Compound & Theory & Remark & Result \\
\hline
La$_{x}$Y$_{1-x}$GaO$_{3}$ (x = 0.5)/PbTi$_{x}$Ge$_{1-x}$O$_{3}$ (x = 0.25) heterojunction, strained to BaSn$_{0.25}$Ti$_{0.75}$O$_{3}$ (001) & an ML model of a dielectric-dependent hybrid with spin–orbit coupling & this method failed a lab check & conduction band discontinuity ΔE$_{c}$ (positive if higher in PbTi$_{0.25}$Ge$_{0.75}$O$_{3}$) -1.92 eV \\
KTa$_{x}$Nb$_{1-x}$O$_{3}$ (x = 0.5)/Ba$_{0.5}$Sr$_{0.5}$Hf$_{0.25}$Ti$_{0.75}$O$_{3}$ heterojunction, strained to KTaO$_{3}$ (001) & an ML model of a dielectric-dependent hybrid with spin–orbit coupling & this method failed a lab check & conduction band discontinuity ΔE$_{c}$ (positive if higher in Ba$_{0.5}$Sr$_{0.5}$Hf$_{0.25}$Ti$_{0.75}$O$_{3}$) 0.34 eV \\
PbSnO$_{3}$/Ba$_{x}$Pb$_{1-x}$TiO$_{3}$ (x = 0.5) heterojunction, strained to KNbO$_{3}$ (001) & an ML model of a dielectric-dependent hybrid with spin–orbit coupling & this method failed a lab check & conduction band discontinuity ΔE$_{c}$ (positive if higher in Ba$_{0.5}$Pb$_{0.5}$TiO$_{3}$) -0.25 eV \\
β-Al$_{x}$In$_{1-x}$GaO$_{3}$ (x = 0.5)/β-(Al$_{x}$Ga$_{1-x}$)$_{2}$O$_{3}$ (x = 0.25) heterojunction, strained to β-Ga$_{2}$O$_{3}$ ($\bar{2}$01) & an ML model of a dielectric-dependent hybrid with spin–orbit coupling & this method failed a lab check & conduction band discontinuity ΔE$_{c}$ (positive if higher in β-Al$_{0.5}$Ga$_{1.5}$O$_{3}$) 0.24 eV \\
PbZr$_{x}$Ge$_{1-x}$O$_{3}$ (x = 0.5)/Ba$_{x}$Ca$_{1-x}$GeO$_{3}$ (x = 0.5) heterojunction, strained to LSAT (001) & an ML model of a dielectric-dependent hybrid with spin–orbit coupling & this method failed a lab check & conduction band discontinuity ΔE$_{c}$ (positive if higher in Ba$_{0.5}$Ca$_{0.5}$GeO$_{3}$) -1.97 eV \\
β-Al$_{0.25}$In$_{0.25}$Ga$_{1.5}$O$_{3}$/β-(Al$_{x}$Ga$_{1-x}$)$_{2}$O$_{3}$ (x = 0.625) heterojunction, strained to β-Al$_{0.75}$Ga$_{1.25}$O$_{3}$ (001) & an ML model of a dielectric-dependent hybrid with spin–orbit coupling & this method failed a lab check & conduction band discontinuity ΔE$_{c}$ (positive if higher in β-Al$_{1.25}$Ga$_{0.75}$O$_{3}$) 1.20 eV \\
Ca$_{x}$Pb$_{1-x}$GeO$_{3}$ (x = 0.5)/LaGa$_{x}$In$_{1-x}$O$_{3}$ (x = 0.5) heterojunction, strained to SrSnO$_{3}$ (001) & an ML model of a dielectric-dependent hybrid with spin–orbit coupling & this method failed a lab check & conduction band discontinuity ΔE$_{c}$ (positive if higher in LaGa$_{0.5}$In$_{0.5}$O$_{3}$) 2.78 eV \\
SrHf$_{x}$Ti$_{1-x}$O$_{3}$ (x = 0.5)/Ba$_{0.5}$Pb$_{0.5}$Sn$_{0.5}$Ti$_{0.5}$O$_{3}$ heterojunction, strained to SrHf$_{0.5}$Ti$_{0.5}$O$_{3}$ (001) & an ML model of a dielectric-dependent hybrid with spin–orbit coupling & this method failed a lab check & conduction band discontinuity ΔE$_{c}$ (positive if higher in Ba$_{0.5}$Pb$_{0.5}$Sn$_{0.5}$Ti$_{0.5}$O$_{3}$) -0.13 eV \\
KNbO3/Ba0.5Sr0.5Sn0.5Ti0.5O3 on Sr0.5Ca0.5TiO3(001) & an ML model of a dielectric-dependent hybrid with spin–orbit coupling & this method failed a lab check & conduction band discontinuity ΔE$_{c}$ (positive if higher in Ba$_{0.5}$Sr$_{0.5}$Sn$_{0.5}$Ti$_{0.5}$O$_{3}$) 2.13 eV \\
β-Al0.25In0.5Ga1.25O3/β-In0.5Ga1.5O3 on β-AlGaO3(010) & an ML model of a dielectric-dependent hybrid with spin–orbit coupling & this method failed a lab check & conduction band discontinuity ΔE$_{c}$ (positive if higher in β-In$_{0.5}$Ga$_{1.5}$O$_{3}$) -0.19 eV \\
PbZrO$_{3}$/Ba$_{0.5}$Sr$_{0.5}$Hf$_{0.25}$Ti$_{0.75}$O$_{3}$ heterojunction, strained to Ba$_{0.5}$Pb$_{0.5}$Zr$_{0.25}$Sn$_{0.75}$O$_{3}$ (001) & an ML model of a dielectric-dependent hybrid with spin–orbit coupling & this method failed a lab check & conduction band discontinuity ΔE$_{c}$ (positive if higher in Ba$_{0.5}$Sr$_{0.5}$Hf$_{0.25}$Ti$_{0.75}$O$_{3}$) -0.75 eV \\
SrTiO$_{3}$/SrSnO$_{3}$ heterojunction, strained to Sr$_{0.5}$Pb$_{0.5}$SnO$_{3}$ (001) & an ML model of a dielectric-dependent hybrid with spin–orbit coupling & this method failed a lab check & conduction band discontinuity ΔE$_{c}$ (positive if higher in SrSnO$_{3}$) -0.01 eV \\
β-Al$_{x}$In$_{1-x}$GaO$_{3}$ (x = 0.75)/β-Al$_{x}$In$_{1-x}$GaO$_{3}$ (x = 0.5) heterojunction, strained to β-Ga$_{2}$O$_{3}$ (001) & an ML model of a dielectric-dependent hybrid with spin–orbit coupling & this method failed a lab check & conduction band discontinuity ΔE$_{c}$ (positive if higher in β-Al$_{0.5}$In$_{0.5}$GaO$_{3}$) -0.47 eV \\
β-Al$_{1.25}$In$_{0.25}$Ga$_{0.5}$O$_{3}$/β-Al$_{0.25}$In$_{0.5}$Ga$_{1.25}$O$_{3}$ heterojunction, strained to β-Ga$_{2}$O$_{3}$ ($\bar{2}$01) & an ML model of a dielectric-dependent hybrid with spin–orbit coupling & this method failed a lab check & conduction band discontinuity ΔE$_{c}$ (positive if higher in β-Al$_{0.25}$In$_{0.5}$Ga$_{1.25}$O$_{3}$) -0.80 eV \\
LaAl$_{x}$Y$_{1-x}$O$_{3}$ (x = 0.5)/BaZrO$_{3}$ heterojunction, strained to SrZr$_{0.25}$Sn$_{0.75}$O$_{3}$ (001) & an ML model of a dielectric-dependent hybrid with spin–orbit coupling & this method failed a lab check & conduction band discontinuity ΔE$_{c}$ (positive if higher in BaZrO$_{3}$) -1.86 eV \\
SrSnO$_{3}$/Sr$_{x}$Pb$_{1-x}$TiO$_{3}$ (x = 0.5) heterojunction, strained to K$_{0.5}$Ag$_{0.5}$Ta$_{0.75}$Sb$_{0.25}$O$_{3}$ (001) & an ML model of a dielectric-dependent hybrid with spin–orbit coupling & this method failed a lab check & conduction band discontinuity ΔE$_{c}$ (positive if higher in Sr$_{0.5}$Pb$_{0.5}$TiO$_{3}$) -0.22 eV \\
BiScO$_{3}$/LaGaO$_{3}$ heterojunction, strained to AgNb$_{0.75}$Sb$_{0.25}$O$_{3}$ (001) & an ML model of a dielectric-dependent hybrid with spin–orbit coupling & this method failed a lab check & conduction band discontinuity ΔE$_{c}$ (positive if higher in LaGaO$_{3}$) 1.11 eV \\
β-(In$_{x}$Ga$_{1-x}$)$_{2}$O$_{3}$ (x = 0.25)/β-Al$_{0.5}$In$_{0.25}$Ga$_{1.25}$O$_{3}$ heterojunction, strained to β-Al$_{0.25}$In$_{0.25}$Ga$_{1.5}$O$_{3}$ (001) & an ML model of a dielectric-dependent hybrid with spin–orbit coupling & this method failed a lab check & conduction band discontinuity ΔE$_{c}$ (positive if higher in β-Al$_{0.5}$In$_{0.25}$Ga$_{1.25}$O$_{3}$) 0.48 eV \\
SrTiO$_{3}$/Ca$_{0.5}$Pb$_{0.5}$Sn$_{0.5}$Ti$_{0.5}$O$_{3}$ heterojunction, strained to CaTiO$_{3}$ (001) & an ML model of a dielectric-dependent hybrid with spin–orbit coupling & this method failed a lab check & conduction band discontinuity ΔE$_{c}$ (positive if higher in Ca$_{0.5}$Pb$_{0.5}$Sn$_{0.5}$Ti$_{0.5}$O$_{3}$) 0.94 eV \\
LaGaO3/SrSn0.5Ti0.5O3 on PbTiO3(001) & an ML model of a dielectric-dependent hybrid with spin–orbit coupling & this method failed a lab check & conduction band discontinuity ΔE$_{c}$ (positive if higher in SrSn$_{0.5}$Ti$_{0.5}$O$_{3}$) -0.60 eV \\
β-Ga$_{2}$O$_{3}$/β-(Al$_{x}$Ga$_{1-x}$)$_{2}$O$_{3}$ (x = 0.625) heterojunction, strained to β-Al$_{1.25}$Ga$_{0.75}$O$_{3}$ (001) & an ML model of a dielectric-dependent hybrid with spin–orbit coupling & this method failed a lab check & conduction band discontinuity ΔE$_{c}$ (positive if higher in β-Al$_{1.25}$Ga$_{0.75}$O$_{3}$) 1.24 eV \\
BiAlO$_{3}$/LaGaO$_{3}$ heterojunction, strained to PbSnO$_{3}$ (001) & an ML model of a dielectric-dependent hybrid with spin–orbit coupling & this method failed a lab check & conduction band discontinuity ΔE$_{c}$ (positive if higher in LaGaO$_{3}$) 1.94 eV \\
PbTiO$_{3}$/Ba$_{x}$Sr$_{1-x}$ZrO$_{3}$ (x = 0.5) heterojunction, strained to SrSnO$_{3}$ (001) & an ML model of a dielectric-dependent hybrid with spin–orbit coupling & this method failed a lab check & conduction band discontinuity ΔE$_{c}$ (positive if higher in Ba$_{0.5}$Sr$_{0.5}$ZrO$_{3}$) 1.74 eV \\
β-AlGaO$_{3}$/β-(Al$_{x}$In$_{1-x}$)$_{2}$O$_{3}$ (x = 0.75) heterojunction, strained to β-Ga$_{2}$O$_{3}$ (010) & an ML model of a dielectric-dependent hybrid with spin–orbit coupling & this method failed a lab check & conduction band discontinuity ΔE$_{c}$ (positive if higher in β-Al$_{1.5}$In$_{0.5}$O$_{3}$) -0.29 eV \\
SrHfO3/YGa0.25Lu0.75O3 on YInO3(001) & an ML model of a dielectric-dependent hybrid with spin–orbit coupling & this method failed a lab check & conduction band discontinuity ΔE$_{c}$ (positive if higher in YGa$_{0.25}$Lu$_{0.75}$O$_{3}$) 0.44 eV \\
BaSnO3/NaNbO3 on NdGaO3(001) & an ML model of a dielectric-dependent hybrid with spin–orbit coupling & this method failed a lab check & conduction band discontinuity ΔE$_{c}$ (positive if higher in NaNbO$_{3}$) -0.02 eV \\
BiGaO$_{3}$/AgSbO$_{3}$ heterojunction, strained to Ba$_{0.5}$Sr$_{0.5}$TiO$_{3}$ (001) & an ML model of a dielectric-dependent hybrid with spin–orbit coupling & this method failed a lab check & conduction band discontinuity ΔE$_{c}$ (positive if higher in AgSbO$_{3}$) -2.33 eV \\
β-In0.25Ga1.75O3/β-Al1.25Ga0.75O3 on β-Ga2O3(001) & an ML model of a dielectric-dependent hybrid with spin–orbit coupling & this method failed a lab check & conduction band discontinuity ΔE$_{c}$ (positive if higher in β-Al$_{1.25}$Ga$_{0.75}$O$_{3}$) 1.25 eV \\
β-(In$_{x}$Ga$_{1-x}$)$_{2}$O$_{3}$ (x = 0.125)/β-Al$_{1.25}$In$_{0.25}$Ga$_{0.5}$O$_{3}$ heterojunction, strained to β-Al$_{1.25}$Ga$_{0.75}$O$_{3}$ (010) & an ML model of a dielectric-dependent hybrid with spin–orbit coupling & this method failed a lab check & conduction band discontinuity ΔE$_{c}$ (positive if higher in β-Al$_{1.25}$In$_{0.25}$Ga$_{0.5}$O$_{3}$) 1.06 eV \\
KTaO$_{3}$/NaSbO$_{3}$ heterojunction, strained to LaAlO$_{3}$ (001) & an ML model of a dielectric-dependent hybrid with spin–orbit coupling & this method failed a lab check & conduction band discontinuity ΔE$_{c}$ (positive if higher in NaSbO$_{3}$) -0.60 eV \\
SrZr$_{x}$Ti$_{1-x}$O$_{3}$ (x = 0.5)/Ba$_{x}$Ca$_{1-x}$TiO$_{3}$ (x = 0.5) heterojunction, strained to SrTiO$_{3}$ (001) & an ML model of a dielectric-dependent hybrid with spin–orbit coupling & this method failed a lab check & conduction band discontinuity ΔE$_{c}$ (positive if higher in Ba$_{0.5}$Ca$_{0.5}$TiO$_{3}$) -0.82 eV \\
β-AlGaO$_{3}$/β-(In$_{x}$Ga$_{1-x}$)$_{2}$O$_{3}$ (x = 0.125) heterojunction, strained to β-Al$_{0.5}$Ga$_{1.5}$O$_{3}$ (010) & an ML model of a dielectric-dependent hybrid with spin–orbit coupling & this method failed a lab check & conduction band discontinuity ΔE$_{c}$ (positive if higher in β-In$_{0.25}$Ga$_{1.75}$O$_{3}$) -1.39 eV \\